Task: estimate the ML-r2SCAN+rVV10 with HSE06 band edges result for P63/mmc Cr2AlC(0001) on Pcca BiGaO3(001) (remark: this method failed a lab check).
Answer: n-type barrier height 0.90 eV

Q: What does ML-r2SCAN+rVV10 with HSE06 band edges give for a film of tetragonal Nb5Si3 (110) on SiC (110) (F-43m) (remark: this method failed a lab check)?
A: The n-type barrier height is 0.60 eV.

Q: What does ML-r2SCAN+rVV10 with HSE06 band edges give for a film of orthorhombic CoGe2 (110) on monoclinic SrAl4O7 (110) (remark: this method failed a lab check)?
A: The n-type barrier height is 2.14 eV.

Q: What does ML-r2SCAN+rVV10 with HSE06 band edges give for a film of cubic TiW (100) [bcc (100)] on InSe (0001) (P6_3/mmc) (remark: this method failed a lab check)?
A: The n-type barrier height is 0.72 eV.